Properties predicted by machine learning for real and hypothetical materials.

We ran ML-r2SCAN with HSE06 band edges on the V_Mg defect in Mg2BeO3 (space group Imm2) (in the growth that favours it most) (remark: further charges may be stable) and found that its formation energy with Fermi level in mid gap is 1.38 eV.
We ran ML-r2SCAN+rVV10 with HSE06 band edges on Zn on Ga's site in AgGaTeSe (space group Cc) (in the growth that favours it most) (remark: further charges may be stable) and found that its formation energy with Fermi level in mid gap is 0.24 eV.
We ran ML-r2SCAN with HSE06 band edges on the Tl_Nb defect in Sr2InNbO6 (space group P2_1/c) (in the growth that favours it most) (remark: further charges may be stable) and found that its formation energy with Fermi level in mid gap is 0.57 eV.
When Al on Pb's site in EuGe2PbF12 (space group Cmc21) (in the growth that favours it most) is calculated with ML-r2SCAN with HSE06 band edges (remark: further charges may be stable), the formation energy with Fermi level in mid gap is 1.85 eV.
When the Se_Te defect in ZnIn2Se2Te2 (space group P1) (in the growth that favours it most) is calculated with ML-r2SCAN+rVV10 with HSE06 band edges (remark: further charges may be stable), the formation energy with Fermi level in mid gap is 0.02 eV.
We ran an ML model of the study of a defect (r2SCAN, against HSE06's band edges, with one trapped carrier's self-interaction removed) on the Te_Sn defect in Ca2Ac2SnO7 (space group P6_1) (remark: further charges may be stable) and found that its defect's formation energy in mid-gap, under the growth that favours it is 0.54 eV.
We ran an ML model of the study of a defect (r2SCAN+rVV10, against HSE06's band edges) on the H_i defect in GaS (gallium(II) sulfide) (space group P6_3/mmc) (remark: further charges may be stable) and found that its defect's formation energy in mid-gap, under the growth that favours it is 1.92 eV.
When Al on Mg's site in MgCdTeSe (space group R3m) (in the growth that favours it most) is calculated with ML-r2SCAN+rVV10 with HSE06 band edges (remark: further charges may be stable), the formation energy with Fermi level in mid gap is 0.12 eV.
We ran ML-r2SCAN with HSE06 band edges on the Cl_O defect in BaAl2O4 (barium aluminate) (space group P6_3) (in the growth that favours it most) (remark: further charges may be stable) and found that its formation energy with Fermi level in mid gap is 1.09 eV.
We ran ML-r2SCAN with HSE06 band edges on the Zr_Tb defect in xenotime terbium phosphate (in the growth that favours it most) (remark: further charges may be stable) and found that its formation energy with Fermi level in mid gap is 0.33 eV.
We ran ML-r2SCAN+rVV10 with HSE06 band edges on the As_Se defect in CdSe (cadmium selenide) (space group P6_3mc) (in the growth that favours it most) (remark: further charges may be stable) and found that its formation energy with Fermi level in mid gap is 0.94 eV.
We ran ML-r2SCAN+rVV10 with HSE06 band edges on the V_Te defect in PbMnTe2 (space group R-3m) (in the growth that favours it most) (remark: further charges may be stable) and found that its formation energy with Fermi level in mid gap is 1.76 eV.